Rough figures, taken from calculations and perturbed at random.

Going by approximate HSE06, the association energy for Sc_Si (q = -1) + F_i (q = +1) ⇌ (Sc_Si-F_i) (q = 0) (energy cost of separating the pair) for a Sc–F defect pair (Sc_Si–F_i) in 4H-SiC should be 1.55 eV.
The association energy for Fermi energy at the valence band edge (energy cost of separating the pair) that approximate HSE06 assigns to Hf on Al's site next to Zr on Al's site in α-Al2O3 (R-3c) is about -0.47 eV.
Within the approximate HSE06 approximation, the association energy for Li_Al (q = -2) + H_i (q = -1) ⇌ (Li_Al-H_i) (q = -3) (energy cost of separating the pair) for a Li–H defect pair (Li_Al–H_i) in wurtzite AlN takes the value about -0.58 eV.
We consider an As–F defect pair (As_Si–F_O) in α-quartz SiO2 (P3_221), for which the approximate r2SCAN association energy for As_Si (q = -1) + F_O (q = -1) ⇌ (As_Si-F_O) (q = -2) (energy cost of separating the pair) is 0.58 eV.
